crystal & space group & case & theory & remark & result \\
\hline
ordered Mg$_{0.25}$Zn$_{0.75}$S & R3m & neutral vacancy on the Zn sublattice (V$_\text{Zn}$), μ_Zn at the Zn-rich limit & ML-r²SCAN+rVV10 & - & formation energy 4.7 eV \\
Au$_4$GeP$_8$ & I4$_1$/a & - & ML-DFT (r2SCAN) & - & m$_e$* 0.26 m₀ \\
cubic BaMoO$_3$(100) on a cubic CdTe(110) substrate & - & - & ML-r²SCAN+rVV10 with HSE06 band edges & this method failed a lab check & barrier height Φ$_{Bn}$ 0.2 eV \\
CrCu on top of SiO$_2$ & - & - & ML-DFT (r2SCAN) & a learned potential made the glass; this method failed a lab check & metal gate effective work function 4.0 eV \\
Pd/ZnO(0001) Schottky junction & - & - & ML-DFT (r2SCAN) & - & interfacial energy γ 1.3 J/m^2 \\
SrCa2Ni3 & C2/m & neutral Ca vacancy, Ca-rich & ML-r²SCAN+rVV10 & - & formation energy 1.9 eV \\
glassy SiHfInO$_x$ (Si:Hf:In = 51:25:24) & - & - & ML-r²SCAN+rVV10 & a learned potential made the glass & modulus of elasticity 87 GPa \\
Cu$_2$FeO$_5$As & P2$_1$/c & - & ML-r²SCAN+U & - & shear modulus μ 42 GPa \\
glassy Hf-Al-Sr-O-N (cation ratio Hf:Al:Sr = 58:22:20, N/(N+O) = 0.17) & - & - & ML-r²SCAN+rVV10 & a learned potential made the glass & energy of formation ΔE$_f$ -3.2 eV per atom \\
Pnma TlAgTe(100) on I41/a CaZnF4(101) & - & - & ML-r²SCAN+rVV10 with HSE06 band edges & - & valence-band offset (film minus the substrate) 4.9 eV \\
Np$_2$SrCsO$_7$ (110) surface & F$\bar{4}$3m & from the bulk band edges & ML-DFT (r2SCAN) & - & IP 4.7 eV \\
cubic aluminium nitride & F$\bar{4}$3m & vacancy on the N sublattice (V$_\text{N}$) & ML-hybrid DFT (HSE06) & further charges may be stable & charge-state transition level (+1/0) referenced to the VBM 4.2 eV \\
TiSeO$_4$ & P2$_1$/c & - & ML-DFT (r2SCAN) & - & optical dielectric constant 4.8 \\
cubic TiN(100) on a rhombohedral MgAl$_2$Se$_4$(0001) substrate & - & - & ML-r²SCAN+rVV10 with HSE06 band edges & this method failed a lab check & barrier height Φ$_{Bn}$ -0.2 eV \\
Sc$_3$FeC$_4$/H-terminated diamond(111) Schottky junction & - & - & ML-r²SCAN with HSE06 band edges & this method failed a lab check & barrier height Φ$_{Bn}$ 4.5 eV \\
Ba2SrAl2As4 & C2/m & - & ML-r²SCAN+rVV10 & - & effective mass of a hole (m*$_h$) 0.6 m₀ \\
Y3AlO6 & Cmc21 & O vacancy & ML-DD-RSH-CAM & further charges may be stable & acceptor ionization energy (0/-1) 6.7 eV \\
C & P63/mmc & dilute Si solute & ML-r²SCAN+rVV10 & - & heat of solution ΔH$_{sol}$ from the pure element 4.6 eV \\
Cu2As2O7 & C2/m & (20-1) surface, from the bulk band edges & ML-hybrid DFT (HSE06) & - & IP 8.9 eV \\
Fe$_2$LiAgSi$_4$O$_{12}$ & C2 & - & ML-r²SCAN+U & - & m$_e$* 38 m₀ \\
AlScCTe & Pna2$_1$ & - & ML-DFT (r2SCAN) & - & static relative permittivity 17 \\
CuPd$_6$Ho & P4/mmm & - & ML-DFT (r2SCAN) & - & electron-phonon resistivity at 300 K 17 micro-ohm cm \\
PaInPb$_2$S$_6$ & P2$_1$/c & - & ML-DFT (r2SCAN) & - & estimated band-gap energy 1.6 eV \\
potassium tetratitanate & C2/m & - & ML-r²SCANh & - & static relative permittivity 20 \\